Neural-network predictions for real and hypothetical materials

We ran ML-r2SCAN+rVV10 with HSE06 band edges on bcc W(100) on an AlN(0001)A substrate (remark: this method failed a lab check) and found that its electron barrier is 2.68 eV.
When Pt(110) on a ZnP2(001) substrate is calculated with ML-r2SCAN+rVV10 with HSE06 band edges (remark: this method failed a lab check), the electron barrier is 1.00 eV.
We ran ML-r2SCAN+rVV10 with HSE06 band edges on Au(100) on a Zn2SnO4(100) [spinel (110)] substrate (remark: this method failed a lab check) and found that its electron barrier is 0.55 eV.
We ran ML-r2SCAN+rVV10 with HSE06 band edges on TiN(100) on a tetragonal PbTiO3(100) substrate (remark: this method failed a lab check) and found that its electron barrier is 0.19 eV.
When Ti3Al(10-10) on a WS2(0001) substrate is calculated with ML-r2SCAN+rVV10 with HSE06 band edges (remark: this method failed a lab check), the electron barrier is 0.66 eV.
We ran ML-r2SCAN+rVV10 with HSE06 band edges on I41/amd Mo2N(101) on Cmcm InPO4(011) (remark: this method failed a lab check) and found that its electron barrier is 1.17 eV.
When NbSe2(0001) on a Sr4As2O(001) substrate is calculated with ML-r2SCAN+rVV10 with HSE06 band edges (remark: this method failed a lab check), the electron barrier is 1.48 eV.
When TiN(100) on a Ba2ZnAs2(010) substrate is calculated with ML-r2SCAN+rVV10 with HSE06 band edges (remark: this method failed a lab check), the electron barrier is 0.21 eV.
We ran ML-r2SCAN+rVV10 with HSE06 band edges on SrRuO3(100) on a Sr2ZnN2(001) substrate (remark: this method failed a lab check) and found that its electron barrier is 0.97 eV.
When PtSi(100) on a cubic CdS(100) substrate is calculated with ML-r2SCAN+rVV10 with HSE06 band edges (remark: this method failed a lab check), the electron barrier is 0.45 eV.
We ran ML-r2SCAN+rVV10 with HSE06 band edges on Co2Si(001) on a GaPO4(10-10) substrate (remark: this method failed a lab check) and found that its electron barrier is 0.85 eV.
We ran ML-r2SCAN+rVV10 with HSE06 band edges on Fm-3m NbN(100) on I-42d ZnSnAs2(110) (remark: this method failed a lab check) and found that its electron barrier is 0.36 eV.
We ran ML-r2SCAN+rVV10 with HSE06 band edges on Co2FeSi(111) on a SiC(110) (F-43m) substrate (remark: this method failed a lab check) and found that its electron barrier is 0.67 eV.
When Pnma Co2Si(100) on P-3m1 La2O3(01-11) is calculated with ML-r2SCAN+rVV10 with HSE06 band edges (remark: this method failed a lab check), the electron barrier is 1.98 eV.
When TiAl3(112) on an YOF(0001) substrate is calculated with ML-r2SCAN+rVV10 with HSE06 band edges (remark: this method failed a lab check), the electron barrier is 2.21 eV.
When CoSi2(111) on an Ag2BaSnS4(010) substrate is calculated with ML-r2SCAN+rVV10 with HSE06 band edges (remark: this method failed a lab check), the electron barrier is 1.02 eV.
We ran ML-r2SCAN+rVV10 with HSE06 band edges on Pm-3m NiAl(110) on Imma SiB3(110) (remark: this method failed a lab check) and found that its electron barrier is 0.91 eV.
When Ta(100) on a BaZrO3(100) substrate, coincidence cell 2 is calculated with ML-r2SCAN+rVV10 with HSE06 band edges (remark: this method failed a lab check), the electron barrier is 0.83 eV.
When Fm-3m Co2MnSi(110) on P2/c MgWO4(010) is calculated with ML-r2SCAN+rVV10 with HSE06 band edges (remark: this method failed a lab check), the electron barrier is 0.72 eV.
We ran ML-r2SCAN+rVV10 with HSE06 band edges on IrO2(100) on a CdSnP2(110) substrate (remark: this method failed a lab check) and found that its electron barrier is 0.53 eV.
We ran ML-r2SCAN+rVV10 with HSE06 band edges on WSi2(001) on an YF3(010) substrate (remark: this method failed a lab check) and found that its electron barrier is 3.38 eV.
When I41/amd Sn(110) on F-43m ZnS(100), fit 2 is calculated with ML-r2SCAN+rVV10 with HSE06 band edges (remark: this method failed a lab check), the electron barrier is 1.70 eV.
We ran ML-r2SCAN+rVV10 with HSE06 band edges on DyH2(111) on an AlF3(0001) substrate, coincidence cell 3 (remark: this method failed a lab check; 4f levels left out) and found that its electron barrier is 2.35 eV.
We ran ML-r2SCAN+rVV10 with HSE06 band edges on WP2(010) on a BaSnO3(100) substrate (remark: this method failed a lab check) and found that its electron barrier is -0.11 eV.